Machine-learning estimates, not calculations

Formula & Theory & Remark & Result \\
\hline
R-3m Bi(01-12) on P21/m Zn3Mo2O9(001) & ML-r²SCAN+rVV10 & this method failed a lab check: work of separation & work of separation per unit area 0.3 J m⁻² \\
LuS(100) [Fm$\bar{3}$m] on top of TiSi$_2$(001) [Cmcm] & ML-r²SCAN+rVV10 & - & work of separation per unit area 1.6 J m⁻² \\
Cmce KO(110) on Pnma Sb2Se3(100) & ML-r²SCAN+rVV10 & - & work of separation per unit area 0.5 J m⁻² \\
LaTaO$_4$(001) [P2$_1$/c] on top of CaGeN$_2$(110) [I$\bar{4}$2d] & ML-r²SCAN+rVV10 & - & work of separation per unit area 1.3 J m⁻² \\
LiTl(111) [Pm$\bar{3}$m] on top of PdAs$_2$(111) [Pa$\bar{3}$] & ML-r²SCAN+rVV10 & - & work of separation per unit area 1.9 J m⁻² \\
KLaS$_2$(0001) [R$\bar{3}$m] on top of ZnTe(111)B [F$\bar{4}$3m] & ML-r²SCAN+rVV10 & - & work of separation per unit area 0.6 J m⁻² \\
HoRh(100) [Pm$\bar{3}$m] on top of Mo$_3$Te$_4$(10$\bar{1}$1) [R$\bar{3}$] & ML-r²SCAN+rVV10 & - & work of separation per unit area 2.4 J m⁻² \\
film of Ce(001) on Ti-terminated 211 MAX-type Ti$_2$AlC(0001) & ML-r²SCAN+rVV10 & this method has passed no lab check, and failed one on pairs that react & interface separation energy 2.9 J m⁻² \\
Pm-3m ScPt(111) on P63/mcm Zr5Ge3(0001) & ML-r²SCAN+rVV10 & - & work of separation per unit area 3.7 J m⁻² \\
Tc(10$\bar{1}$0) [P6$_3$/mmc] on top of CoPt(100) [P4/mmm] & ML-r²SCAN+rVV10 & - & work of separation per unit area 4.9 J m⁻² \\
K$_2$SnCl$_6$(100) [Fm$\bar{3}$m] on top of AlF$_3$(01$\bar{1}$2) [R$\bar{3}$c] & ML-r²SCAN+rVV10 & - & work of separation per unit area 0.4 J m⁻² \\
rhombohedral RbLaS2(10-11) covered by orthorhombic Zr3AlN(001) & ML-r²SCAN+rVV10 & this method failed a lab check: work of separation & work of separation per unit area 1 J m⁻² \\